Pd (111) coating on matlockite-type BiOCl (001)
functional: ML-r²SCAN+rVV10 with HSE06 band edges
Schottky barrier height for electrons: 0.20 eV

PdSn3/4H-SiC (000-1) stack
functional: ML-r²SCAN with HSE06 band edges
remark: this method failed a lab check
Schottky barrier height for electrons: 2.43 eV

wurtzite-derived zinc titanium nitride, Al_Ti center
functional: an ML model of the study of a defect (r²SCAN, against HSE06's band edges)
remark: further charges may be stable
ΔEf of the defect at midgap under optimal growth conditions for its formation: 0.50 eV

Sr9Mo7O24 in P2221
functional: ML-DFT-r2SCAN
predicted electronic band gap: 0.00 eV

Ag4Ta7(AsF6)F42 in P1, (100) surface
functional: ML-r²SCAN+D4
surface formation energy: 0.14 J m⁻²

Sc4SbTe3 in P63/mmc, no. 194
functional: ML-r²SCAN+rVV10
shear modulus G: 40.3 GPa

Rh2Ge/α-Ga2O3 (0001) stack
functional: ML-r²SCAN with HSE06 band edges
remark: this method failed a lab check
Schottky barrier height for electrons: 1.52 eV

Nb in Im-3m, dilute Si solute
functional: ML-DFT-r2SCAN
enthalpy of solution from the pure element: -1.10 eV

PrSi2 (praseodymium disilicide) in P6/mmm, no. 191
functional: ML-DFT-r2SCAN
shear modulus G: 26.7 GPa

Ta6SbPt2W3 in P-3c1, no. 165, (10-11)-oriented surface
functional: ML-DFT-r2SCAN
E_vac − EF: 4.15 eV

Sr3Mg3Sb2N2 in Fmm2, no. 42
functional: ML-DFT-r2SCAN
electron effective mass: 0.34 m_e

CuAu (101) coating on HfO2 (101) (tetragonal zirconia type)
functional: ML-r²SCAN+rVV10 with HSE06 band edges
Schottky barrier height for electrons: 2.52 eV

largely disordered Mg3Nb/amorphous Al2O3 gate stack, with 2 interfacial O atoms per nm²
functional: ML-DFT-r2SCAN
remark: a learned potential made the glass; this method failed a lab check
EWF: 3.33 eV

La3TiBi5 in P63/mcm, no. 193, titanium diffusing interstitially, ion charge: 3, path: the easiest
functional: ML-HSE06 on a learned potential's paths
diffusion energy barrier: 0.79 eV

SrSnO3/Ba0.5Pb0.5ZrO3 on PbSnO3(001)
functional: an ML model of a dielectric-dependent hybrid+SOC
remark: this method failed a lab check
VBO (SrSnO3 − Ba0.5Pb0.5ZrO3): -1.17 eV

xenotime terbium orthophosphate, Li_Tb center
functional: ML-DFT-HSE06
remark: further charges may be stable; 4f levels left out
acceptor level (0/-1) above Ev: 0.79 eV

NbNi9Ge2 in P4/mmm, no. 123
functional: ML-DFT-r2SCAN
E_f: -0.25 eV per atom

amorphous Zr69W23Ti8 oxide
functional: ML-r²SCAN+rVV10
remark: a learned potential made the glass
Young's modulus of elasticity: 103 GPa

MgTi(LaO3)2 in R-3, no. 148
functional: ML-r²SCAN, quasi-harmonic to first order
average linear CTE at 300 K (r2SCAN): 10.4 ×10⁻⁶ K⁻¹

AlSb2Te in P4/mmm, no. 123
functional: ML-r²SCAN+rVV10
E_f: -0.03 eV per atom

LiYMo2O8 (lithium yttrium molybdate) in P2/c, no. 13, (100)-oriented surface
functional: ML-DFT-r2SCAN
surface formation energy: 0.37 J m⁻²

V (110) coating on rock salt-type BaO (001)
functional: ML-r²SCAN+rVV10 with HSE06 band edges
Schottky barrier height for electrons: -0.12 eV

Ca3HfSn2N6 in P-3m1, no. 164
functional: ML-DFT-r2SCAN
hole effective mass: 0.89 m_e

Al22.1La15Zr2.4O60.5 glass
functional: ML-r²SCAN+rVV10
remark: a learned potential made the glass
Young's modulus of elasticity: 102 GPa

amorphous Ni54B27La19 oxide
functional: ML-r²SCAN with HSE06's shift
remark: a learned potential made the glass; this method failed a lab check
predicted Eg (Tauc): 4.45 eV

Ac3ScGa5O14 in P321, no. 150
functional: ML-DFT-HSE06
predicted electronic band gap: 0.00 eV

MgCdHfS4 in Imma, no. 74
functional: ML-r²SCAN+rVV10
bulk modulus B0: 75 GPa

Sc3SbO in Pm-3m, no. 221
functional: ML-DFT-r2SCAN
resistivity ρ at 300 K: 70 micro-ohm cm

ZnMg3S4 in R3m, no. 160, absolute temperature 300 K
functional: ML-DFT-r2SCAN
κL (isotopically pure): 16.5 W m-1 K-1

C18H26MgN8O10S2 in P-1, no. 2
functional: ML-r²SCAN+rVV10
predicted electronic band gap: 2.98 eV

GdCl2 (gadolinium dichloride) in P42, no. 77, (110)-oriented surface
functional: ML-r²SCAN+rVV10
ionization potential: 3.76 eV

crystalline PtVN2/amorphous HfO2 gate stack
functional: ML-DFT-r2SCAN
remark: a learned potential made the glass; this method failed a lab check
EWF: 4.40 eV